Estimates, from a fitted model

ML-estimated lattice constant [nm]
Pr2.96Gd0.04SnN0.9O0.05 (No. 221) 0.5058
MgSmAsO (No. 129) 0.4071
BiRb3Se3 (No. 198) 1.064
MgK2Si (No. 194) 0.5285
BaCeF6 (R-3) 0.803
Te2O (No. 194) 0.4221
Ce4AlCo (F-43m) 1.290
InNaGeO4 (No. 148) 1.046
Cd2Ba2SF6 (No. 227) 0.790
GeBi4Te4 (P-3m1) 0.4374
RhRbO2 (No. 166) 0.3241
Si6As10Sn3 (P42/mnm) 0.728
Ta0.47Pt0.53 (No. 229) 0.3263
SbSeNCl4O (No. 176) 1.064
Sc2Mg2Cu2O7 (No. 150) 0.634
Pt2B (No. 140) 0.4518